Properties predicted by machine learning for materials that may not exist

Q: What does ML-r2SCAN give for ErTl₂ [Cmmm]?
A: The shear modulus is 26 GPa.

Q: What does ML-HSE06 with spin–orbit coupling give for In0.375Al0.625As0.5625Sb0.4375/AlSb on In0.75Al0.25As(001) (remark: this method failed a lab check)?
A: The hole barrier from the first layer into the second is -0.2 eV.

Task: estimate the ML-r²SCAN+rVV10 result for the Cd(0001)–monolayer MoS₂ interface.
Answer: unrelaxed work of separation 0.5 J/m²

Q: What does ML-r2SCAN give for Mg₅O₂P [C2/c]?
A: The bulk modulus is 73 GPa.

Q: What does an ML model of a dielectric-dependent hybrid with spin–orbit coupling give for Sr0.5Pb0.5Hf0.25Ge0.75O3/YAl0.75In0.25O3 on Sr0.5Pb0.5Hf0.25Ge0.75O3(001) (remark: this method failed a lab check)?
A: The electron barrier from the first layer into the second is 2.5 eV.

Q: What does ML-r²SCAN with HSE06 band edges give for the BeTe(001)/ErAu₂ interface (remark: this method failed a lab check; 4f levels left out)?
A: The electron barrier is 1.5 eV.

Q: What does ML-HSE06 give for PaHTe2 [R3m]?
A: The electronic permittivity is 12.

Q: What does an ML model of the study of a defect (r²SCAN, against HSE06's band edges, with one trapped carrier's self-interaction removed) give for Ge substituting for vanadium in zinc pyrovanadate [C2/m] (remark: further charges may be stable)?
A: The defect's formation energy in mid-gap, under the growth that favours it is 1.1 eV.

Task: estimate the ML-r²SCAN+U result for holmium chromite [R3̄c].
Answer: energy of formation -3.2 eV per atom

Task: estimate the ML-r²SCANh result for Pt₃GeO₈ [P6̄].
Answer: static permittivity 9

Task: estimate the ML-r2SCAN result for TaNi2Ga on 3C-SiC(110).
Answer: interface energy 1.9 J/m²

Q: What does ML-r²SCAN, quasi-harmonic to first order give for Sc6AsSe5 [C2/m]?
A: The mean linear thermal expansion at 300 K by r2SCAN is 13 10⁻⁶/K.

Q: What does ML-HSE06 give for BaCa₂VPO₈ [P2]?
A: The electronic permittivity is 3.0.

Q: What does ML-r2SCAN give for Cu₄FeSe₄ [I4̄2m]?
A: The resistivity at 300 K is 59 μΩ cm.

Task: estimate the ML-r2SCAN result for Al₉GaNi₁₂Mo₂ [P1̄].
Answer: energy of formation -0.5 eV per atom

Task: estimate the ML-r²SCAN+rVV10 result for the (22-1) surface of Ca3Ir2B [C2/c].
Answer: surface energy 1.1 J/m²